Compound & Symmetry & System & Method & Result \\
\hline
Al3Mn & I4/mmm & (1 1 2) surface plane & ML-RPBE & H adsorption energy (RPBE) -0.04 eV \\
Mg2PtZn & P21/m & (1 1 -2) surface plane & ML-RPBE & H adsorption energy (RPBE) -0.16 eV \\
GeTi2Zn & Fm-3m & (1 1 0) surface plane & ML-RPBE & adsorption energy of CH3 calculated with the RPBE functional 0.24 eV \\
AgBa4Pt & C2/c & (2 0 1) surface plane & ML-RPBE & N adsorption energy (RPBE) -0.24 eV \\
Ca2Cd4O9Sr3 & Pm & (1 1 -1) surface plane & an ML model of the study of adsorption in HSE06+D4 (starting from r2SCAN's structures) & ΔE_ads(OH) at the HSE06-D4 level 1.15 eV \\
C2TiV2 & Immm & (1 0 3) surface plane & ML-RPBE & N adsorption energy (RPBE) -2.85 eV \\
AgHfNTi2 & P4/mmm & (1 0 2) surface plane & ML-RPBE & adsorption energy of CO calculated with the RPBE functional -2.78 eV \\
Ba3Ga12Sc8Sn2Ta9 & P1 & (1 0 2) surface plane & an ML model of the study of adsorption in HSE06 (starting from r2SCAN's structures) & hydrogen adsorption energy calculated with the HSE06 hybrid functional -1.19 eV \\
Co4Cu3Ga12Sn2 & P4/mmm & (1 0 1) surface plane & an ML model of the study of adsorption in HSE06 (starting from r2SCAN's structures) & ΔE_ads(H2O) at the HSE06 level -0.40 eV \\
ZrNb2B3 & Immm & (103) surface & ML-RPBE & adsorption energy of HCOO calculated with the RPBE functional -2.66 eV \\
Al2BiO6Y & Pmc21 & (0 1 0) surface plane & ML-RPBE & adsorption energy of OOH calculated with the RPBE functional 3.93 eV \\
Al20V2Y & Fd-3m & (3 1 1) surface plane & ML-RPBE & S adsorption energy (RPBE) -2.13 eV \\